Estimated by a model fitted to DFT

rhombohedral AlLaO₃ (space group R3̄c), nearest-neighbor Zr_La–V_O pair / ML-estimated HSE06 (remark: shallow levels aren't counted) / (+3/+2) charge transition level above the VBM 3.62 eV
B4 ZnO, nearest-neighbor Si_Zn–Feᵢ pair / ML-HSE06 (remark: shallow levels aren't counted) / (+3/+2) charge transition level above the VBM 1.55 eV
ordered Hf₀.₅Zr₀.₅O₂ (space group Pc), nearest-neighbor Sr_Hf–V_Zr pair, ordered alloy / estimated HSE06 (remark: shallow levels aren't counted) / (−2/−4) charge transition level below the CBM 3.51 eV
4H-SiC, nearest-neighbor Al_Si–Ba_C pair / surrogate HSE06 (remark: shallow levels aren't counted) / (+2/+1) charge transition level above the VBM 0.14 eV